Values estimated by a neural network for possibly hypothetical materials

Compound	Symmetry	System	Method	Remark	Result
monoclinic TaZn4SbAu2O12	C2/m	-	ML-HSE06	-	high-frequency relative permittivity 4.61
melt-quenched amorphous Hf–P–Mg–O (26.4 at.% Hf, 4.1 at.% P, 3.4 at.% Mg and 66.2 at.% O)	-	-	ML-r²SCAN+rVV10	a learned potential made the glass	elastic modulus (E) 131 GPa
NaTlBr2	R-3m	-	ML-r²SCAN+rVV10	-	hole effective mass 0.88 m₀
trigonal ScBS3	P321	-	ML-r2SCAN	-	high-frequency relative permittivity 6.15
Nb2PdC8	P4/mmm	-	ML-r2SCAN	-	shear modulus 100 GPa
Zr4FeAs	P4/mcc	-	ML-r2SCAN	-	shear modulus 46.1 GPa
monoclinic CaMg(AsO4)F	C2/c	Ge-on-As substitution	ML-r²SCAN with HSE06 band edges	further charges may be stable	(0/-1) thermodynamic transition level above the valence band edge 1.81 eV
hexagonal intermetallic Y3Mg3Ir2Cu (11-20)	P-62m	-	ML-r2SCAN	-	surface energy γ 1.18 J/m^2
Bi24Ga7AsO48	Cm	-	ML-r2SCAN	-	B0 59 GPa
triclinic Li4Mn3Sb(PO4)4	P1	-	ML-r²SCAN+U	-	B0 74 GPa
Pt (001) coating on olivine-structured BeAl2O4 (100)	-	-	ML-r²SCAN+rVV10 with HSE06 band edges	-	φBn 5.72 eV
Ti7Pd2In3	Fmmm	-	ML-r2SCAN	-	ΔEf -0.32 eV per atom